Values estimated by a neural network.

- H2NiO2 (Immm): ML-r2SCAN+U hole effective mass 2.46 m0
- non-crystalline HfO2-SrO-GeO2 (32 mol% SrO and 25 mol% GeO2, balance HfO2): ML-r2SCAN+rVV10 (remark: a learned potential made the glass) mass per unit volume 6.42 g/cm^3
- BaCaMgP2 (Cmc2_1), evaluated at temperature T = 300 K: ML-r2SCAN+rVV10 lattice thermal conductivity without isotope scattering 3.05 W/mK
- β-(Al0.75Ga0.25)2O3/β-(Al0.75In0.25)2O3, coherently strained to (−201)-oriented β-Al1.25In0.5Ga0.25O3: an ML model of a dielectric-dependent hybrid with spin–orbit coupling (remark: this method failed a lab check) VBO (β-Al1.5Ga0.5O3 relative to β-Al1.5In0.5O3) -0.25 eV